These calculated values have been blurred a little, so none is exact.

The approximate r2SCAN data give the transfer energy from bulk Si to bulk Si<sub>0.5</sub>Ge<sub>0.5</sub> for gallium substituted for germanium or silicon at the interface of Si<sub>0.5</sub>Ge<sub>0.5</sub> grown on Si(110) (1.19 x 10^14 cm^-2) (remark: the alloy is an ordered stand-in) as -0.3 eV.
According to approximate HSE06, the site-energy difference ΔE (In<sub>0.5</sub>Al<sub>0.5</sub>P interior − In<sub>0.5</sub>Ga<sub>0.5</sub>P interior) for the In<sub>0.5</sub>Al<sub>0.5</sub>P/In<sub>0.5</sub>Ga<sub>0.5</sub>P(001) heterostructure with an interfacial P atom replaced by Sb (1.55 x 10^14 cm^-2) equals 0.06 eV.
Property: transfer energy from bulk Si to bulk Ge; system: Ga replacing Ge or Si at the interface between Ge and the Si(111) substrate (1.95 x 10^14 cm^-2); approximate r2SCAN value: -0.7 eV.
Note that the approximate r2SCAN transfer energy from bulk Ge to bulk Si<sub>0.5</sub>Ge<sub>0.5</sub> for Li as an interstitial at the interface of Si0.5Ge0.5 on Ge(001) (1.55×10¹⁴ per cm²) (remark: the alloy is an ordered stand-in) is about -0.20 eV.
In approximate HSE06, the site-energy difference ΔE (In<sub>0.5</sub>Al<sub>0.5</sub>As interior − In<sub>0.5</sub>Ga<sub>0.5</sub>As interior) associated with the In<sub>0.5</sub>Al<sub>0.5</sub>As/In<sub>0.5</sub>Ga<sub>0.5</sub>As(001) heterostructure with an interfacial As atom replaced by S (1.44 x 10^14 cm^-2) is 0.0 eV.
For B in place of Ge or Si at the interface of Ge on Si0.25Ge0.75(001) (1.59×10¹⁴ per cm²) (remark: the alloy is an ordered stand-in), the energy of transfer from bulk Si<sub>0.25</sub>Ge<sub>0.75</sub> to bulk germanium expected from approximate r2SCAN is 0.0 eV.
For the Ge/Si<sub>0.25</sub>Ge<sub>0.75</sub>(001) heterojunction with an interfacial Ge or Si atom replaced by Te (1.59 x 10^14 cm^-2) (remark: the alloy is an ordered stand-in), the energy of transfer from bulk Si<sub>0.25</sub>Ge<sub>0.75</sub> to bulk germanium expected from approximate HSE06 is 0.07 eV.
The approximate HSE06 data give the transfer energy from bulk Si to bulk Ge for Be replacing Ge or Si at the interface between Ge and the Si(001) substrate (1.69 x 10^14 cm^-2) as -1.33 eV.
For substitutional B on the Al, Ga or In site at the In<sub>0.5</sub>Al<sub>0.5</sub>P/In<sub>0.5</sub>Ga<sub>0.5</sub>P(001) heterointerface (1.55 x 10^14 cm^-2), the approximate HSE06 site-energy difference ΔE (In<sub>0.5</sub>Al<sub>0.5</sub>P interior − In<sub>0.5</sub>Ga<sub>0.5</sub>P interior) is 0.05 eV.
